Learned estimates of DFT results for possibly hypothetical materials (not calculations).

PdSc2Te2 in P-3m1 / ML-r2SCAN+rVV10 / sunlight absorbed by an opaque piece: 60.9 %
HfCd2 in R32, No. 155 / ML-r2SCAN meta-GGA / sunlight absorbed by an opaque piece: 42.4 %
MgZnAl3 in P21/m, No. 11 / ML-r2SCAN meta-GGA / sunlight absorbed by an opaque piece: 14.9 %
Mn2Zn3Ga3Ge in Pmmm / ML-r2SCAN meta-GGA / sunlight absorbed by an opaque piece: 39.0 %